Machine-learning estimates, not calculations

At the estimated HSE06 level, Al interstitial in the -1 charge state in SiO2 (space group P3221) (α-quartz) shows an activation energy for migration of 1.43 eV. At the estimated HSE06 level, interstitial H immediately neighbouring an interstitial Cr atom in alpha-Al2O3 (space group R-3c) shows a binding energy associated with Cr_i(0) + H_i(-1) → Cr_i–H_i(-1) of 0.84 eV. According to surrogate HSE06, the Lu-on-Hf substitution directly beside the S_O substitutional defect in HfO2 (space group Pca21) has a stabilization energy of the pair in Lu_Hf(-1) + S_O(0) → Lu_Hf–S_O(-1) of 0.08 eV. At the ML-predicted HSE06 level, niobium on the titanium site beside substitutional sodium on the titanium sublattice in rutile TiO2 shows an energy gain upon Na_Ti(-1) + Nb_Ti(+1) → Na_Ti–Nb_Ti(0) of 0.13 eV. At the surrogate HSE06 level, Cl on C's site next to Sb on C's site in 4H-SiC shows a binding energy (Fermi level at the valence band's top) of -1.19 eV. At the ML-HSE06 level, substitutional In on the Zr site in the first coordination shell of Y substituting for Zr in m-ZrO2 shows an energy lowering upon pairing, In_Zr(-1) + Y_Zr(-1) → In_Zr–Y_Zr(-2) of -0.12 eV. At the ML-HSE06 level, a nearest-neighbor pair of Si replacing a N atom and a S_N substitution in wurtzite AlN shows a binding energy for S_N(+1) + Si_N(-1) → S_N–Si_N(0) of 0.56 eV. According to surrogate HSE06, a complex of Pd replacing a Si atom and a Cl_i interstitial in diamond cubic Si (space group Fd-3m) has a complex binding energy, Pd_Si(-1) + Cl_i(0) → Pd_Si–Cl_i(-1) of 1.34 eV. At the ML-predicted r2SCAN level, P on interstitial sites [+1] in Hf0.5Zr0.5O2 in hafnia's polar orthorhombic form, with Hf and Zr in alternate (001) planes shows a hopping barrier for long-range diffusion of 1.05 eV. At the ML-predicted HSE06 level, N replacing an O atom next to a Co interstitial in beta-Ga2O3 (remark: shallow levels aren't counted) shows a transition level above valence band (+2/+1) of 1.41 eV. At the ML-estimated HSE06 level, the H_i-K_i pair in 2H-MoS2 (remark: shallow levels aren't counted) shows a thermodynamic +2/0 level above the valence band of 0.56 eV. According to ML-predicted HSE06, the nearest-neighbour pair of the Mn interstitial and C on the N sublattice in wurtzite GaN has an association energy for C_N(-1) + Mn_i(+2) → C_N–Mn_i(+1) of 1.77 eV.